Task: estimate the ML-r2SCAN meta-GGA result for Ti4Sb3 [#220].
Answer: ΔH_f -0.56 eV per atom